Surrogate-model predictions

| formula | method | remark | ideal work of separation [J m-2] |
|---|---|---|---|
| Cu3Au-type HfIr3 (110) on hexagonal Co (0001) | ML-estimated r²SCAN+rVV10 | - | 4.42 |
| B-terminated TiB2 (0001)/Rh (001) interface | ML-estimated r²SCAN+rVV10 | this method has passed no lab check, and failed one on pairs that react | 5.77 |
| Fd-3m YPt2(110) on Fm-3m Rb2S(110) | ML-estimated r²SCAN+rVV10 | this method failed a lab check: work of separation | 1.09 |
| HfSi (210)/Rh (001) interface | ML-estimated r²SCAN+rVV10 | this method has passed no lab check, and failed one on pairs that react | 5.29 |
| Pm-3m YPt3(110) on Fd-3m MgAl2O4(100) | ML-estimated r²SCAN+rVV10 | this method failed a lab check: work of separation | 2.3 |
| body-centered cubic Mo (100) on hexagonal Ti (10-10) | ML-estimated r²SCAN+rVV10 | - | 5.26 |
| hexagonal Mg (0001) on CaFe2O4-type SrY2O4 (100) | ML-estimated r²SCAN+rVV10 | this method failed a lab check: work of separation | 0.63 |
| cubic Rb3AuO (110) on monoclinic NdS2 (100) | ML-estimated r²SCAN+rVV10 | - | 0.51 |
| CrB-type NiB (010) on orthorhombic Rh2S3 (010) | ML-estimated r²SCAN+rVV10 | this method failed a lab check: work of separation | 1.65 |
| P-6m2 WC(10-10) on P42/mnm V8N(100) | ML-estimated r²SCAN+rVV10 | - | 6.93 |
| ε-Ni3N (10-11) on face-centered cubic Pd (100) | ML-estimated r²SCAN+rVV10 | - | 3.75 |
| monoclinic NbSe3 (001) on MgCu2-type YNi2 (110) | ML-estimated r²SCAN+rVV10 | - | 2.48 |